ML estimates for materials that may not exist (not simulated directly):

ML-r²SCAN+rVV10 gives Ni(001) on top of Mo2C(111) (remark: this method failed a lab check) an interfacial cleavage energy of 4.08 J/m².